Estimates, from a fitted model

Columns: ML-estimated Debye temperature [K]; ML-estimated linear thermal expansion coefficient [10⁻⁶ K⁻¹]
LuB2Ni3: 471 10.0
Sm2MgRuO6 (space group P21/c): 449 9.0
Ni2Te3 (space group Immm): 234 14.5
Ni0.8Rh0.2: 426 12.0
SbBr5: 107 35.2
Sc6SiMo3C10: 643 8.1
SnSbSe2: 186 16.1
Dy4Ni9.79In21.21: 263 15.6
RbBa3Ti4O12: 403 10.1
Nb0.72V0.08CoSb: 361 9.5
GdBCO: 380 15.2
Na2TeN2: 265 27.5
SbP3SiO11: 447 11.3
ScCo2C: 476 9.3
RbAgSnSe3: 149 23.7
TmAl2Si2: 381 10.8
Sb1.5Nb1.5GeS6: 274 13.4
Mo0.1W0.9Se0.56S1.44: 263 7.6
manganese(III) sulfide: 337 16.3
Dy4PtMg: 198 12.0
In2Ga0.99Al0.01As3 (space group F-43m): 265 5.8
Mo4Al20Se: 481 12.6
scandium iodide: 134 24.7
NaSrS2O9: 360 23.2
TaIr2Si2 (space group Cc): 265 8.2
ZrGePt2 (space group Fm-3m): 198 11.5
Ca0.14Eu0.86Pd3P: 217 13.4
Fe2O0.04N0.96: 477 19.6
YMn2SiN: 480 11.1
NiMg2As2: 295 16.7
Zn0.3358Ga0.453Hg0.0292S: 312 7.9
CaBaSb3: 200 16.3